Predictions of a model fitted to DFT for real and hypothetical materials

Q: What does ML-HSE06 + spin-orbit coupling give for Al0.75Ga0.25As0.0625Sb0.9375/In0.6875Ga0.3125As0.625Sb0.375 on GaSb(001) (remark: this method failed a lab check)?
A: The hole barrier from the first layer into the second is -0.06 eV.

Q: What does ML-HSE06 + spin-orbit coupling give for AlSb/AlGaSb (Al fraction 0.5625) grown on InAs0.8125Sb0.1875(110) (remark: this method failed a lab check)?
A: The hole barrier from the first layer into the second is -0.22 eV.